Estimated by a model fitted to DFT

surrogate r2SCAN+rVV10 gives CoB(110) [Pnma] on a Gd2BiO2(103) [I4/mmm] substrate a work of separation per unit area of 2.09 J/m2. surrogate r2SCAN+rVV10 predicts that ZrIr3(100) [Pm-3m] on a LaRu2(100) [Fd-3m] substrate has a work of separation per unit area of 4.75 J/m2. surrogate r2SCAN+rVV10 predicts that W(100) [Im-3m] on a CaUO4(01-12) [R-3m] substrate (remark: this method failed a lab check: work of separation) has a work of separation per unit area of 3.32 J/m2. surrogate r2SCAN+rVV10 gives R-3c Ti2O3(0001) on P6/mmm TaB2(10-11) a work of separation per unit area of 2.06 J/m2. surrogate r2SCAN+rVV10 predicts that Au(001)/Si2N2O(010) (remark: this method failed its lab check) has an interface separation energy of 1.34 J/m2. surrogate r2SCAN+rVV10 predicts that LaBi(100) [Fm-3m] on a CdS(10-10) [P63mc] substrate (remark: this method failed a lab check: work of separation) has a work of separation per unit area of 0.79 J/m2. surrogate r2SCAN+rVV10 predicts that Ag(111)/VN(110) (remark: this method has passed no lab check, and failed one on pairs that react) has an interface separation energy of 1.95 J/m2. surrogate r2SCAN+rVV10 gives PtSi(011) [Pnma] on a BaTe2(101) [I4/mcm] substrate (remark: this method failed a lab check: work of separation) a work of separation per unit area of 1.31 J/m2. surrogate r2SCAN+rVV10 predicts that Ta2N(11-2-1) [P-31m] on a Cu2SnTe3(010) [Imm2] substrate has a work of separation per unit area of 2.21 J/m2. surrogate r2SCAN+rVV10 gives Pt(111)/Li3PO4(010) (remark: this method failed a lab check: a work of adhesion's change between two substrates) an interface separation energy of 0.75 J/m2. surrogate r2SCAN+rVV10 predicts that P63/mmc PdTe(10-10) on Fm-3m ScS(100) has a work of separation per unit area of 0.88 J/m2. surrogate r2SCAN+rVV10 gives MgAu(111) [Pm-3m] on a HfB2(10-11) [P6/mmm] substrate a work of separation per unit area of 2.36 J/m2. surrogate r2SCAN+rVV10 gives Pd(001)/YF3(001) (remark: this method failed a lab check: a work of adhesion's change between two substrates) an interface separation energy of 0.76 J/m2. surrogate r2SCAN+rVV10 predicts that HfO2(100) [P42/nmc] on a Li3N(10-10) [P6/mmm] substrate has a work of separation per unit area of 1.83 J/m2. surrogate r2SCAN+rVV10 gives CrB4(100) [Pnnm] on a Fe(100) [Im-3m] substrate a work of separation per unit area of 6 J/m2. surrogate r2SCAN+rVV10 predicts that Ga2Se3(010) [Cc] on a PtO2(010) [Pnnm] substrate has a work of separation per unit area of 1.27 J/m2. surrogate r2SCAN+rVV10 predicts that P63/mcm Y5Ge3(10-10) on P-62m NaO(10-10) (remark: this method failed a lab check: work of separation) has a work of separation per unit area of 4.82 J/m2. surrogate r2SCAN+rVV10 predicts that MgPd(110) [Pm-3m] on a Mo(100) [Im-3m] substrate has a work of separation per unit area of 3.11 J/m2. surrogate r2SCAN+rVV10 predicts that LiZnN(100) [F-43m] on a C(100) [Fd-3m] substrate has a work of separation per unit area of 1.38 J/m2. surrogate r2SCAN+rVV10 gives Y4C5(100) [Pbam] on a CuSbS2(001) [Pnma] substrate (remark: this method failed a lab check: work of separation) a work of separation per unit area of 1.53 J/m2. surrogate r2SCAN+rVV10 gives LiI(100) [Fm-3m] on a NaBr(100) [Fm-3m] substrate a work of separation per unit area of 0.42 J/m2. surrogate r2SCAN+rVV10 gives CuSe2(101) [Pnnm] on a SrSn(001) [Cmcm] substrate a work of separation per unit area of 1.62 J/m2. surrogate r2SCAN+rVV10 gives MgB2(10-10) [P6/mmm] on a TiN(100) [Fm-3m] substrate a work of separation per unit area of 3.8 J/m2. surrogate r2SCAN+rVV10 predicts that P-62m Pt2Ge(10-11) on Fm-3m Li3Sb(100) (remark: this method failed a lab check: work of separation) has a work of separation per unit area of 2.11 J/m2. surrogate r2SCAN+rVV10 predicts that Cmcm TiSi2(010) on Pnma TiSi(110) has a work of separation per unit area of 2.95 J/m2. surrogate r2SCAN+rVV10 gives ZrSe3(001) [P21/m] on a Ca3Ti2O7(100) [Cmc21] substrate a work of separation per unit area of 0.44 J/m2. surrogate r2SCAN+rVV10 gives Rh2P(111) [Fm-3m] on a RaF2(111) [Fm-3m] substrate (remark: this method failed a lab check: work of separation) a work of separation per unit area of 1.12 J/m2. surrogate r2SCAN+rVV10 gives LiGa(111) [Fd-3m] on a HfGe2(001) [Cmcm] substrate a work of separation per unit area of 1.2 J/m2. surrogate r2SCAN+rVV10 gives Fm-3m RbI(100) on Fm-3m AgCl(100) a work of separation per unit area of 0.37 J/m2. surrogate r2SCAN+rVV10 gives LaCd(110) [Pm-3m] on a CuAu3(111) [Pm-3m] substrate a work of separation per unit area of 2.52 J/m2. surrogate r2SCAN+rVV10 predicts that Cu3PSe4(010) [Pmn21] on a Nd2O3(0001) [P-3m1] substrate has a work of separation per unit area of 0.65 J/m2. surrogate r2SCAN+rVV10 predicts that NdTe(100) [Fm-3m] on a ThSe2(001) [Pnma] substrate (remark: this method failed a lab check: work of separation) has a work of separation per unit area of 0.86 J/m2.